Predictions of a model fitted to DFT for possibly hypothetical materials:

Compound	Symmetry	Theory	Spin splitting ΔE_VB [meV]
niobium oxide diiodide	C2	ML-r2SCAN with spin–orbit coupling	13.17
CsNi2Se3	R-3m	ML-r2SCAN with spin–orbit coupling	0.00